Properties predicted by machine learning for possibly hypothetical materials (not simulated directly)

Na2LiInCl6 (Fm-3m) by ML-r2SCAN+rVV10 -> hole effective mass m_h* 2.16 m₀